Surrogate-model predictions

## Pnma Ni2Si(001) on Fm-3m BaF2(110)
ML-estimated r²SCAN+rVV10 results
remark: this method failed a lab check: work of separation
work of separation W_sep: 0.7 J m-2

## YRh2(100) [Fd-3m]/Tc(10-10) [P63/mmc] interface
ML-estimated r²SCAN+rVV10 results
work of separation W_sep: 3.85 J m-2

## Sn(110) [I41/amd]/AuZn(111) [Pm-3m] interface
ML-estimated r²SCAN+rVV10 results
work of separation W_sep: 1.62 J m-2

## Al(110) [Fm-3m]/Os(0001) [P63/mmc] interface
ML-estimated r²SCAN+rVV10 results
work of separation W_sep: 3.59 J m-2

## TiAl3(001) [I4/mmm]/InGaSb2(100) [P-4m2] [zincblende (110)] interface
ML-estimated r²SCAN+rVV10 results
remark: this method failed a lab check: work of separation
work of separation W_sep: 1.85 J m-2

## ScSb(100) [Fm-3m]/GeTe(110) [Fm-3m] interface
ML-estimated r²SCAN+rVV10 results
remark: this method failed a lab check: work of separation
work of separation W_sep: 0.74 J m-2

## P6/mmm NbB2(0001) on P42/mnm MoO2(100)
ML-estimated r²SCAN+rVV10 results
work of separation W_sep: 3.86 J m-2

## Pb(111) bonded to S-terminated Ti2SC(0001)
ML-estimated r²SCAN+rVV10 results
remark: this method has passed no lab check, and failed one on pairs that react
work of separation W_sep: 0.93 J m-2